README: all listed values are machine-learned estimates of what the stated method would give and should not be cited as calculations or measurements. Some random noise has been added.

Note on fluorite-type cobalt disilicide (111) covered first with 13.1 atoms/nm² of hydrogen and then with bismuth (0001) (remark: this method has passed no lab check, and failed one on pairs that react): work of separation (relaxed separated slabs minus the joined interface, per unit area, with the impurity on its preferred side) with ML-estimated r2SCAN+rVV10 is 0.4 J/m².
What does ML-estimated r2SCAN give for the interfacial work of separation of the chromium (110)/silica (101) (α-cristobalite type) boundary decorated with phosphorus at 1/2 monolayer coverage (remark: not checked against measurements)? 0.06 J/m².
For titanium nitride (001)/MnP-type nickel germanide (111) with an amount of carbon equivalent to 0.50 ML between film and substrate (remark: not checked against measurements), we find the ML-estimated r2SCAN work of adhesion (energy per area to part the interface into relaxed surfaces, leaving the impurity where the energy is lower) to be 0.47 J/m².
The ML-estimated r2SCAN+rVV10 number for the relaxed adhesion energy (work per area to split the interface, minimized over which surface keeps the impurity) of a film of chromium (110) on CrB-type yttrium monosilicide (111) with chlorine impurities at 9.0e14 cm⁻² at the interface (remark: this method has passed no lab check, and failed one on pairs that react) is 0.82 J/m².
The ML-estimated r2SCAN+rVV10 data give the separation energy per unit area (after relaxation, impurity kept on the side that minimizes the energy) for the thallium (0001)-on-ζ-Fe2N-type dimolybdenum carbide (110) interface carrying an amount of carbon equivalent to 2/3 ML (remark: this method has passed no lab check, and failed one on pairs that react) as about 1.4 J/m².
With ML-estimated r2SCAN+rVV10, the relaxed work of separation (cost per unit area of detaching the film, with the impurity on the more favourable face) for a layer of silver (111) on a substrate of titanium disilicide (111) (C49 type) with an amount of nitrogen equivalent to 1/2 ML sandwiched between them (remark: this method has passed no lab check, and failed one on pairs that react) is 1.00 J/m².
For a film of iridium (111) on rutile-type ruthenium dioxide (101) with oxygen impurities at 1.3e15 cm⁻² at the interface (remark: this method has passed no lab check, and failed one on pairs that react), ML-estimated r2SCAN+rVV10 gives the relaxed adhesion energy (work per area to split the interface, minimized over which surface keeps the impurity) as 1.1 J/m².
Applied to ruthenium (0001) in contact with hafnium oxide (001) (tetragonal zirconia type) across an interface containing 2.6 carbon atoms per square nanometre (remark: this method failed a lab check: a work of adhesion's change between two substrates), ML-estimated r2SCAN+rVV10 gives the work of separation (relaxed, with the impurity staying on whichever surface gives the lower energy) as about 1.55 J/m².
At the ML-estimated r2SCAN level, the interfacial work of separation (both surfaces relaxed, impurity retained by the one that binds it more strongly) for an interface holding hydrogen impurities at 5.1e14 cm⁻² between nickel monoaluminide (110) and rutile-type magnesium fluoride (110) (remark: not checked against measurements) is 0.3 J/m².
Next is the interface between silver (111) and N-ended ε-Fe2N-type ditantalum nitride (-12-11) containing oxygen at a dose of 1.1e15 cm^-2 (remark: not checked against measurements), where ML-estimated r2SCAN puts the relaxed interfacial work of separation at 0.2 J/m².
The predicted relaxed separation energy per unit area for the palladium (001)/M′-fergusonite-type yttrium tantalate (010) interface after the addition of chlorine at a dose of 1.4e15 cm^-2 (remark: this method failed a lab check: a work of adhesion's change between two substrates), using ML-estimated r2SCAN+rVV10, is about 0.4 J/m².
